Surrogate-model predictions

R32 Ni3Se2(01-12) on Pnma NiSi(111) was studied in surrogate r2SCAN+rVV10, where its interfacial work of separation equals 1.38 J/m^2.
Within surrogate r2SCAN+rVV10, GaSb(110) (F-43m) with a BaPbO3(121) (Imma) overlayer is found to have an interfacial work of separation of 1.97 J/m^2.
Fm-3m Cu(100) on P2/c InTaO4(010) was studied in surrogate r2SCAN+rVV10 (remark: this method failed a lab check: work of separation), where its interfacial work of separation equals 1.41 J/m^2.
Within surrogate r2SCAN+rVV10, P-4m2 HgCdTe2(100) [zincblende (110)] on Fm-3m Mg2Ge(110) is found to have an interfacial work of separation of 1.33 J/m^2.
Within surrogate r2SCAN+rVV10, Li(110) (Im-3m) with a ZrRh3(100) (Pm-3m) overlayer is found to have an interfacial work of separation of 3.04 J/m^2.
Pm-3m TmIn3(110) on R-3m NaScO2(10-14) was studied in surrogate r2SCAN+rVV10 (remark: this method failed a lab check: work of separation), where its interfacial work of separation equals 0.93 J/m^2.
SrF2(111) (Fm-3m) with a Zr5Te6(10-10) (P-3m1) overlayer was studied in surrogate r2SCAN+rVV10 (remark: this method failed a lab check: work of separation), where its interfacial work of separation equals 0.56 J/m^2.
Within surrogate r2SCAN+rVV10, BP(110) (F-43m) with a CsF(100) (Fm-3m) overlayer is found to have an interfacial work of separation of 0.33 J/m^2.
Within surrogate r2SCAN+rVV10, P6/mmm HfB2(10-11) on P63/mmc TaS2(0001) is found to have an interfacial work of separation of 1.77 J/m^2.
Within surrogate r2SCAN+rVV10, PdAs2(111) (Pa-3) with a TiSi2(001) (Fddd) overlayer is found to have an interfacial work of separation of 2.84 J/m^2.
Within surrogate r2SCAN+rVV10, CuPd(110) on BiOCl(001) (matlockite structure) (remark: this method failed a lab check: a work of adhesion's change between two substrates) is found to have an interfacial work of separation of 0.62 J/m^2.
Within surrogate r2SCAN+rVV10, Fm-3m Al(100) on Cmc21 Sr2Nb2O7(010) (remark: this method failed a lab check: work of separation) is found to have an interfacial work of separation of 0.76 J/m^2.
SiC(110) (F-43m) with a Ni2In3(0001) (P-3m1) overlayer was studied in surrogate r2SCAN+rVV10 (remark: this method failed a lab check: work of separation), where its interfacial work of separation equals 1.9 J/m^2.
Within surrogate r2SCAN+rVV10, SrMg2N2(10-11) (P-3m1) with a BaSiO3(001) (P2_12_12_1) overlayer is found to have an interfacial work of separation of 0.67 J/m^2.
BiOF(001) (P4/nmm) with a Ni3S2(10-11) (R32) overlayer was studied in surrogate r2SCAN+rVV10 (remark: this method failed a lab check: work of separation), where its interfacial work of separation equals 0.5 J/m^2.
Within surrogate r2SCAN+rVV10, Ti2AlN(0001) (P6_3/mmc) with an AlB2(0001) (P6/mmm) overlayer is found to have an interfacial work of separation of 6.99 J/m^2.